Output of a DFT surrogate

When Ca2YTi3Co6 (space group P4/mmm) is calculated with ML-r2SCAN, the reflectance at a wavelength of 550 nm is 51.5 %. When BaSrPtZn (space group R3m) is calculated with ML-r2SCAN+rVV10, the reflectance at a wavelength of 550 nm is 53.2 %. We ran ML-r2SCAN on Ir8Ag (space group Immm) and found that its reflectance at a wavelength of 550 nm is 75.4 %. When Zr5Au4Zn (space group No. 123) is calculated with ML-r2SCAN, the reflectance at a wavelength of 550 nm is 49.8 %. When Pd2Ag4Au5 (space group C2/m) is calculated with ML-r2SCAN, the reflectance at a wavelength of 550 nm is 59.5 %. When Tl4Zn45In6Sb15 (space group No. 11) is calculated with ML-r2SCAN, the reflectance at a wavelength of 550 nm is 65.6 %. We ran ML-r2SCAN on Th2C3 (space group No. 220) and found that its reflectance at a wavelength of 550 nm is 46.3 %. We ran ML-r2SCAN on Ba2Sr3Ga2 (space group No. 2) and found that its reflectance at a wavelength of 550 nm is 50.3 %.